* Fe(110) on LiGaO2(100) (β-NaFeO2 structure): ML-r2SCAN+rVV10 with HSE06 band edges barrier height ΦBn 1.44 eV
* amorphous 60In2O3·40WO3: ML-DFT (r2SCAN) (remark: a learned potential made the glass) static k value 16.5
* Rb2BaGeCl6 (Fm-3m): ML-r2SCAN+rVV10 hole eff. mass 1.16 mₑ
* Cu3Mn/ZrO2 interface: ML-DFT (r2SCAN) (remark: a learned potential made the glass; this method failed a lab check) effective work function 4.07 eV
* amorphous S oxynitride with 5% N: ML-DFT (r2SCAN) (remark: a learned potential made the glass) formation energy E_f -1.89 eV/atom
* orthorhombic Ga2PdBi (Cmcm): ML-r2SCAN+rVV10 shear modulus 20.8 GPa
* Sn(100) on top of LiYF4(101) (scheelite type): ML-r2SCAN+rVV10 with HSE06 band edges barrier height ΦBn 4.06 eV
* orthorhombic Os2In3Si3 (Cmcm), single Os ↔ Si site swap, charge: 0: ML-DFT (r2SCAN) total energy change on exchanging the positions of two nearby atoms 2.54 eV